Surrogate-model predictions

ML-estimated DFT-r2SCAN gives Re migration by the vacancy mechanism in GaSb [F-43m] (zinc-blende, on Ga's site, paired with a vacancy of Ga, charge -2) a migration barrier of 1.82 eV.

surrogate DFT-HSE06 gives vacancy-assisted diffusion of substitutional Mo on Zn sites in zinc-blende ZnSe [#216] (charge state -2) a migration barrier of 1.71 eV.

ML-predicted DFT-r2SCAN predicts that Sr migration by the vacancy mechanism in Al2O3 [R-3c] (corundum, on Al's site, paired with a vacancy of Al, charge -4) has a migration barrier of 2.68 eV.

surrogate DFT-r2SCAN predicts that vacancy-assisted diffusion of substitutional B on W sites in bcc W [#229] has a migration barrier of 1.79 eV.

ML-estimated DFT-r2SCAN gives migration of the Br interstitial in rhombohedral LaAlO3 [#167] (charge state +1) a migration barrier of 1.53 eV.

ML-DFT-r2SCAN gives vacancy-assisted diffusion of substitutional K on Au sites in fcc Au [#225] a migration barrier of 1.61 eV.

estimated DFT-HSE06 gives migration of the Br interstitial in wurtzite BeO [#186] (charge state +1) a migration barrier of 1.74 eV.

surrogate DFT-HSE06 predicts that Hf migration by the interstitial mechanism in Y3Al5O12 [Ia-3d] (garnet, charge +4) has a migration barrier of 1.71 eV.